A machine-learned model estimated all of the following values to approximate the stated functional; they are not calculations or measurements. Some random noise has been added.

The surrogate r²SCAN+rVV10 value of the work of adhesion (energy per area to part the interface into relaxed surfaces, leaving the impurity where the energy is lower) for Ta(110) on BeO(11-20) (wurtzite structure) with a sheet density of 1.6e14 magnesium atoms per cm² trapped beneath the film (remark: this method failed a lab check: a work of adhesion's change between two substrates) is 1.2 J m⁻².
In the case of Ir(001) on LaAlO<sub>3</sub>(11-20) (rhombohedral perovskite structure) with oxygen at a dose of 4.9e14 cm^-2 where the two meet (remark: not checked against measurements), the work of separation (relaxed, with the impurity staying on whichever surface gives the lower energy) from surrogate r²SCAN is about 1.51 J m⁻².
For Cr(110)/Si<sub>2</sub>N<sub>2</sub>O(110) (sinoite structure) with 0.21 ML of fluorine between film and substrate (remark: not checked against measurements), the film-substrate work of separation (including relaxation, with the impurity remaining on the surface where it is more stable) expected from surrogate r²SCAN is about 1.97 J m⁻².
For the impurity-modified work of separation of the Mo(110)/ZrO<sub>2</sub>(001) (tetragonal zirconia structure) stack with chlorine at a coverage of 0.62 ML between the layers (remark: this method failed a lab check: a work of adhesion's change between two substrates), surrogate r²SCAN+rVV10 yields 0.3 J m⁻².
Within the surrogate r²SCAN approximation, the relaxed work of separation (cost per unit area of detaching the film, with the impurity on the more favourable face) for a film of Rh(001) on SiC(10-10) (4H structure) with an amount of oxygen equivalent to 0.23 ML at the interface (remark: not checked against measurements) takes the value 3.0 J m⁻².
The relaxed separation work (lower of the values for leaving the impurity on the film or on the substrate) that surrogate r²SCAN assigns to an interface holding 1/4 ML of boron between CuPd(110) and YF<sub>3</sub>(001) (β-YF3 structure) (remark: not checked against measurements) is about 0.6 J m⁻².
Next is the Sb(0001)/C-terminated W<sub>2</sub>C(110) (ζ-Fe2N structure) stack with 1.4e15 carbon atoms per square centimetre between the layers (remark: not checked against measurements), where surrogate r²SCAN puts the impurity-modified work of separation at 0.3 J m⁻².
Surrogate r²SCAN predicts the film-substrate work of separation (including relaxation, with the impurity remaining on the surface where it is more stable) for Rh(111) on LaAlO<sub>3</sub>(10-14) (rhombohedral perovskite structure) with chlorine impurities at 1.1e15 cm⁻² between them (remark: not checked against measurements) to be 0.6 J m⁻².
Surrogate r²SCAN | Sb(0001) on W<sub>2</sub>C(111) (ζ-Fe2N structure) with 1.2e15 atoms/cm² of boron between them (remark: not checked against measurements) | interfacial work of separation (both surfaces relaxed, impurity retained by the one that binds it more strongly) | about 0.4 J m⁻²
We report the surrogate r²SCAN relaxed interfacial work of separation for Sb(0001) deposited over hydrogen at 1 monolayer coverage on NiSi(011) (MnP structure) (remark: not checked against measurements) as 0.19 J m⁻².
For a system consisting of the Nb(110)/MoO<sub>2</sub>(010) (tugarinovite structure) junction incorporating fluorine at an areal density of 6.2 nm^-2 (remark: this method has passed no lab check, and failed one on pairs that react), the surrogate r²SCAN+rVV10 work of adhesion (energy per area to part the interface into relaxed surfaces, leaving the impurity where the energy is lower) is 1.9 J m⁻².
At the surrogate r²SCAN+rVV10 level, the impurity-modified work of separation for Ag(111) on NiSi<sub>2</sub>(111) (fluorite structure) with a sheet density of 1.0e15 chlorine atoms per cm² trapped beneath the film (remark: this method has passed no lab check, and failed one on pairs that react) is 1.29 J m⁻².
For the relaxed separation work (lower of the values for leaving the impurity on the film or on the substrate) of the Sn(100)-on-B-terminated ScB<sub>2</sub>(11-21) (aluminium diboride structure) interface carrying 6.7 atoms of zirconium per square nanometre (remark: this method has passed no lab check, and failed one on pairs that react), surrogate r²SCAN+rVV10 yields 2.60 J m⁻².
